ML-r2SCAN+rVV10 predicts that NbRa3P3Se (space group Pnma) has a K0 of 38 GPa.